Machine-learning estimates, not calculations

According to ML-predicted r²SCAN+rVV10, I4/mcm Mo2B(101)/I-42m Cu2WS4(001) (remark: this method failed a lab check: work of separation) has a separation work of 1.84 J/m2.

At the ML-predicted r²SCAN+rVV10 level, Fm-3m Pt(100)/R-3c GaF3(01-12) (remark: this method failed a lab check: work of separation) shows a separation work of 0.53 J/m2.

According to ML-predicted r²SCAN+rVV10, C2/c Pd5B2(100)/R-3m Ba3P2O8(0001) (remark: this method failed a lab check: work of separation) has a separation work of 1.12 J/m2.

At the ML-predicted r²SCAN+rVV10 level, Pm-3m HoHg(100)/R-3c Al2O3(11-23) (remark: this method failed a lab check: work of separation) shows a separation work of 2.57 J/m2.

According to ML-predicted r²SCAN+rVV10, Pm-3m Ti3AlN(110) on P63/mmc MoS2(0001) (remark: this method failed a lab check: work of separation) has a separation work of 2.25 J/m2.

According to ML-predicted r²SCAN+rVV10, Fm-3m TiN(100) on P63/mmc Ti3Al(10-10) has a separation work of 3.17 J/m2.

At the ML-predicted r²SCAN+rVV10 level, P6/mmm ThIr5(10-10)/P6_3/mmc Ho(10-11) shows a separation work of 4.53 J/m2.

According to ML-predicted r²SCAN+rVV10, Fm-3m Pd(100)/Pm-3m LaCd(110) has a separation work of 4.07 J/m2.

According to ML-predicted r²SCAN+rVV10, Fdd2 PdF4(100)/R-3m LiRhO2(10-14) has a separation work of 3 J/m2.

According to ML-predicted r²SCAN+rVV10, P6_3/mmc Zr(10-11)/I4/mcm TiSb2(110) has a separation work of 3.4 J/m2.

According to ML-predicted r²SCAN+rVV10, R-3m Pt2Te3(0001)/P-6m2 MoP(0001) has a separation work of 2.44 J/m2.

At the ML-predicted r²SCAN+rVV10 level, P-3m1 PdTe2(0001) on P-3m1 Zr5Te6(10-10) shows a separation work of 0.84 J/m2.

At the ML-predicted r²SCAN+rVV10 level, I4/mmm Na2HgO2(001)/F-43m BeSe(100) shows a separation work of 1.1 J/m2.

At the ML-predicted r²SCAN+rVV10 level, P6_3/mmc Ru(0001)/Fd-3m YRh2(111) shows a separation work of 3.89 J/m2.

At the ML-predicted r²SCAN+rVV10 level, Ir(001) deposited on monoclinic tungsten trioxide-structured WO3(010) (remark: this method failed a lab check: a work of adhesion's change between two substrates) shows an ideal work of separation (W_sep) of 0.78 J/m2.

According to ML-predicted r²SCAN+rVV10, C2/m Y2Si2O7(110)/P4_12_12 TeO2(110) has a separation work of 1.01 J/m2.

At the ML-predicted r²SCAN+rVV10 level, Fm-3m HoS(100)/Fm-3m CaS(100) (remark: this method failed a lab check: work of separation) shows a separation work of 1.42 J/m2.

At the ML-predicted r²SCAN+rVV10 level, Pnnm Pd2B(101)/Pnma Pd3B(001) shows a separation work of 2.84 J/m2.

At the ML-predicted r²SCAN+rVV10 level, Pnnm CrB4(100)/Fm-3m Pt(111) shows a separation work of 4.51 J/m2.

At the ML-predicted r²SCAN+rVV10 level, Os(0001) deposited on Al-terminated γ-LiAlO2-structured LiAlO2(101) (remark: this method failed a lab check: a work of adhesion's change between two substrates) shows an ideal work of separation (W_sep) of 1.72 J/m2.

According to ML-predicted r²SCAN+rVV10, Fd-3m HfMo2(110)/Fd-3m Si(110) (remark: this method failed a lab check: work of separation) has a separation work of 4.59 J/m2.

At the ML-predicted r²SCAN+rVV10 level, Au(001) deposited on berlinite-structured GaPO4(01−12) (remark: this method failed a lab check: a work of adhesion's change between two substrates) shows an ideal work of separation (W_sep) of 0.63 J/m2.

At the ML-predicted r²SCAN+rVV10 level, Pm-3m TiTc(100)/F-43m TbNiSb(110) (remark: this method failed a lab check: work of separation) shows a separation work of 3.4 J/m2.

According to ML-predicted r²SCAN+rVV10, Cd(0001) on ZnTiO3(0001) (ilmenite structure) (remark: this method failed a lab check: a work of adhesion's change between two substrates) has an ideal work of separation (W_sep) of 0.8 J/m2.